Values estimated by a neural network (not simulated directly).

Cu3 Nb1 Te4 [P-43m], Va_Te⁰ center, Te-rich
functional: ML-r²SCAN
formation energy: 3.87 eV

Ag1 Mn2 Tb1 [Pnma], Va_Tb⁰ center, Tb-rich
functional: ML-r²SCAN
formation energy: 2.92 eV

Ba6Ti2Rh3CN7 [P-42m], neutral N vacancy, N-rich
functional: ML-r²SCAN
formation energy: 2.10 eV

Al1 C1 O3 [P3121], Va_O⁰ center, O-rich
functional: ML-HSE06
formation energy: 5.06 eV

Hg2 K4 Po1 Se1 [R-3m], Va_Se⁰ center, Se-rich
functional: ML-r2SCAN+rVV10
formation energy: 3.90 eV

Cu3 Fe9 O16 [C222], Va_O⁰ center, O-rich
functional: ML-r²SCAN
formation energy: 3.03 eV

O24 P6 Th4 Zn1 [I-4m2], Va_O⁰ center, O-rich
functional: ML-r²SCAN
formation energy: 4.46 eV

Cd1 P1 Se1 [Pnma], Va_Cd⁰ center, Cd-rich
functional: ML-r²SCAN
formation energy: 1.93 eV

Fe2 Mo4 O15 [P-1], Va_O⁰ center, O-rich
functional: ML-r²SCAN
formation energy: 3.06 eV

Cr2Se3 [C2/m], neutral Se vacancy, Se-rich
functional: ML-r²SCAN
formation energy: 2.43 eV

Nb1 V1 [P4/mmm], Va_V⁰ center, V-rich
functional: ML-r²SCAN
formation energy: 2.48 eV

Al1 In1 Ni2 O5 [C2], Va_Ni⁰ center, Ni-rich
functional: ML-r2SCAN+U
formation energy: 3.72 eV

Ba1 Fe2 Hf1 N3 Ti3 [R3m], Va_N⁰ center, N-rich
functional: ML-r²SCAN
formation energy: 3.93 eV

Hf2 Os1 Ru2 S1 Y4 [C2/m], Va_S⁰ center, S-rich
functional: ML-r2SCAN+rVV10
formation energy: 4.82 eV

Mn1 O4 Pb1 [P2/c], Va_O⁰ center, O-rich
functional: ML-r²SCAN
formation energy: 1.68 eV

Hg4 Mg1 S5 [I-4m2], Va_S⁰ center, S-rich
functional: ML-r²SCAN
formation energy: 1.34 eV